Calculated results with some random noise added

Within approximate HSE06, C on O's site next to interstitial F in monoclinic HfO2 in P21/c (remark: the host may rearrange around C_O–F_i(-1); C_O–F_i can rearrange into a lower defect) is found to have a transition level above valence band (0/-1) of 2.95 eV.